* orthorhombic Cs5SiBiAs2 (space group Pnma), temperature: 300: ML-r2SCAN direction-averaged phonon thermal conductivity of the isotopically pure crystal at 300 K from the Boltzmann transport equation with r2SCAN 0.24 W m-1 K-1
* triclinic PbSb2F12 (space group P-1), at 300 K: ML-r2SCAN+rVV10 k_L (no isotope scattering) 0.8 W m-1 K-1
* monoclinic TiZnCdAg4SnSe8 (space group C2/c), at 300 K: ML-r2SCAN k_L (no isotope scattering) 0.4 W m-1 K-1
* trigonal Ni2PdO4 (space group P3m1), at 300 K: ML-r2SCAN+U k_L (no isotope scattering) 23 W m-1 K-1
* Gd3AlS6 (space group Cmc21): ML-r2SCAN+rVV10 direction-averaged phonon thermal conductivity of the isotopically pure crystal at 300 K from the Boltzmann transport equation with r2SCAN 3 W m-1 K-1
* hexagonal Mg3Cd4S7 (space group P6_3), at 300 K: ML-r2SCAN k_L (no isotope scattering) 5 W m-1 K-1
* BSbO4 (space group I41md), temperature: 300: ML-r2SCAN direction-averaged phonon thermal conductivity of the isotopically pure crystal at 300 K from the Boltzmann transport equation with r2SCAN 21 W m-1 K-1
* rhombohedral K4CdBi2 (space group R-3m): ML-r2SCAN+rVV10 direction-averaged phonon thermal conductivity of the isotopically pure crystal at 300 K from the Boltzmann transport equation with r2SCAN 0.8 W m-1 K-1